# Predictions of a model fitted to DFT for materials that may not exist (not first-principles results)

When SrBi3Co3GeO12 (R3) is calculated with ML-HSE, the estimated Eg is 2.88 eV.